Machine-learning estimates, not calculations

Crystal  Method  Remark  Work of separation [J/m²]
Ba$_2$ZnAs$_2$ (110) [Ibam] covered by Hf$_3$Si$_2$ (110) [P4/mbm]  estimated r²SCAN+rVV10  this method failed a lab check: work of separation  1.4
BaZrO$_3$ (100) [Pm-3m] covered by KF (100) [Fm-3m]  estimated r²SCAN+rVV10  -  0.9
P63/m Si3N4(11-20) on P21/c Bi2O3(010)  estimated r²SCAN+rVV10  -  1.5
P63/mmc Hf(0001) on C2/m Nb6C5(021)  estimated r²SCAN+rVV10  -  4.7
Amm2 SrNb6O16(010) on Fm-3m LiBr(100)  estimated r²SCAN+rVV10  -  0.5
PbS (111) [Fm-3m] covered by K$_2$SO$_4$ (001) [Pnma]  estimated r²SCAN+rVV10  -  0.4
KSnAs (10-10) [P6$_3$mc] covered by In (001) [I4/mmm]  estimated r²SCAN+rVV10  this method failed a lab check: work of separation  0.8
Pnma Cr3C2(100) on I-42d ZnGeAs2(110)  estimated r²SCAN+rVV10  this method failed a lab check: work of separation  2.6
SrSn (010) [Cmcm] covered by ScSi (010) [Cmcm]  estimated r²SCAN+rVV10  -  0.9
Zr$_3$Te (110) [I-4] covered by TiAl$_3$ (001) [I4/mmm]  estimated r²SCAN+rVV10  -  3.8
Cu$_3$Au (100) [Pm-3m] covered by Zr$_5$Si$_3$ (10-10) [P6$_3$/mcm]  estimated r²SCAN+rVV10  -  3.8
C (0001) [P6$_3$/mmc] covered by Hf$_5$Te$_4$ (110) [I4/m]  estimated r²SCAN+rVV10  -  0.4
Pm-3m NbRh3(100) on Pm-3m HoTl(111)  estimated r²SCAN+rVV10  -  3.8
Hf$_3$Ge$_2$ (100) [P4/mbm] covered by MoGe$_2$ (001) [Pnma]  estimated r²SCAN+rVV10  -  3.4
AuSn$_4$ (010) [Ccce] covered by MgAg (100) [Pm-3m]  estimated r²SCAN+rVV10  -  1.5
interface between Nb (110) and MoSi$_2$ (001) (molybdenum disilicide structure)  estimated r²SCAN+rVV10  this method has passed no lab check, and failed one on pairs that react  4.4
SrZn$_2$P$_2$ (0001) [P-3m1] covered by VTc (110) [Pm-3m]  estimated r²SCAN+rVV10  this method failed a lab check: work of separation  2.3
Nb$_3$S$_4$ (11-20) [P6$_3$/m] covered by ZrC (100) [Fm-3m]  estimated r²SCAN+rVV10  -  1.4
OsSi (100) [P2$_1$3] covered by Si (111) [Fd-3m]  estimated r²SCAN+rVV10  -  3.6
I4/mmm Ca4Bi2O(001) on Fm-3m MgS(100)  estimated r²SCAN+rVV10  -  0.4
interface between Zn (0001) and HfO$_2$ (100) (polar orthorhombic hafnia structure)  estimated r²SCAN+rVV10  this method failed a lab check: a work of adhesion's change between two substrates  0.6
MgAl$_2$Se$_4$ (0001) [R-3m] covered by CuBr (111)A [F-43m]  estimated r²SCAN+rVV10  -  0.3
NaMgF$_3$ (010) [Pnma] covered by ZrH$_2$ (101) [I4/mmm]  estimated r²SCAN+rVV10  this method failed a lab check: work of separation  0.6
HfRu (110) [Pm-3m] covered by AcH$_2$ (111) [Fm-3m]  estimated r²SCAN+rVV10  -  2.2
CuBr (111)A [F-43m] covered by Cu (100) [Fm-3m]  estimated r²SCAN+rVV10  this method failed a lab check: work of separation  1.2
C2/m Nb6C5(021) on Fm-3m Cu(111)  estimated r²SCAN+rVV10  -  2.8
Li (110) [Im-3m] covered by SrGa$_4$ (112) [I4/mmm]  estimated r²SCAN+rVV10  -  1.4
CaSnO$_3$ (10-14) [R-3] covered by LaH$_2$ (110) [Fm-3m]  estimated r²SCAN+rVV10  this method failed a lab check: work of separation  2.1
InGaO$_3$ (0001) [P6$_3$/mmc] covered by Co$_2$Si (100) [Pnma]  estimated r²SCAN+rVV10  this method failed a lab check: work of separation  1.6
K (100) [Im-3m] covered by Pd$_3$B (001) [Pnma]  estimated r²SCAN+rVV10  -  1.4
Li (100) [Im-3m] covered by W$_2$C (010) [Pbcn]  estimated r²SCAN+rVV10  -  3
KLuS$_2$ (10-11) [R-3m] covered by TiS$_2$ (0001) [P-3m1]  estimated r²SCAN+rVV10  -  0.3